Estimates, from a fitted model

Columns: ML-estimated rigidity modulus [gigapascals]; ML-estimated volume per atom [Å³ per atom]; ML-estimated room-temperature thermal conductivity [W/(m K)]; ML-estimated bulk modulus [GPa]
ordered Sn0.25Si0.75O is 38.0 15.37 5.6 53
SrNdAlO4 is 91 12.51 3.4 152
PtGeO4 (space group I41/amd, No. 141) is 99 10.41 19 237
thallium trichloride is 6.1 28.7 0.77 12.9
Ni4Sb7.67Sn4.33 (space group Im-3, No. 204) is 40.7 22.9 24 77
Hf3Si0.27Ge0.73C2 is 124 14.44 24 190
Pt2Lu2O7 is 89 11.51 6.1 224
Ta2GeC is 106 13.87 29 243
RuNiAl is 81 12.72 18 195
Rh1.88Ga0.12O3 is 84 10.43 13 240
CaSbF7 is 17.7 16.40 2.7 26.5
Cu5Y3 is 22.2 19.02 25 76
AlCu2B2 is 78 10.13 44 158
Zn4Eu3Si6 is 42.7 19.59 10 65
Cr3KI10 is 8.4 35.1 0.68 14.8
Nd0.42Sr0.58CoO3 is 80 11.08 5.0 154
In2ZnZrSb2 is 27.7 24.8 10 52
Li2SrGe is 23.6 22.5 2.0 34.3
Hg3Mg4 is 20.1 21.4 39 47.6
Zr2.3Ni2Sn0.7 is 59 17.39 11 142